## amorphous TeS (atomic ratio Te:S = 18:82)
ML-r2SCAN+rVV10 results
remark: a learned potential made the glass
mass per unit volume: 2.9 g/cm³

## Li2Mg2Al17Cu8Ni9 (space group #160)
ML-r2SCAN results
ωp: 5.3 eV

## Sn7AsO16 (space group #1)
ML-r2SCAN+U results
incompressibility: 190 GPa

## indium chromium selenide InCr3Se3 (space group #176)
ML-r2SCAN results
modulus of elasticity in shear: 17 GPa

## Ca2P2S6 (space group #14), N on the S site (NS)
ML-HSE06 results
remark: further charges may be stable
(+1/0) level relative to the valence band maximum: 0.8 eV

## lanthanum iridium germanide La8IrGe2 (space group #12)
ML-r2SCAN results
intrinsic resistivity at 300 K: 224 μΩ·cm

## K impurity in Ti at T = 900 K
ML-r2SCAN results
grain boundary segregation free energy: -0.5 eV

## Pr5In11Ni2Pt4 intermetallic (space group #128)
ML-r2SCAN results
incompressibility: 90 GPa

## single-layer phosphorene supported on TiS2
ML-r2SCAN+rVV10 results
ideal work of separation (unrelaxed): 0.3 J/m²

## barium palladium phosphide Ba2Pd5P (space group #123)
ML-r2SCAN results
ωp: 2.9 eV

## Zn8Sb2Se8SO2 (space group #19)
ML-r2SCAN results
hole effective mass mp*: 1.3 mₑ

## Al3Pd on amorphous SiO2
ML-r2SCAN results
remark: a learned potential made the glass
work of separation W_sep without relaxation: 0.7 J/m²

## ScTiCu6Ni2 intermetallic (space group #147)
ML-r2SCAN results
ωp: 3.4 eV

## amorphous Ge16Si84
ML-r2SCAN+D3 results
remark: a learned potential made the glass
estimated energy gap excluding band tails: 1.7 eV

## LaOCl (001) (P4/nmm) deposited on CuGaS2 (101) (I-42d)
ML-r2SCAN+rVV10 with HSE06 band edges results
valence band lineup (film measured from the substrate): -2.3 eV

## ordered ZrI2.5Cl0.5 (space group #11)
ML-HSE06 results
estimated VBM–CBM gap: 0.8 eV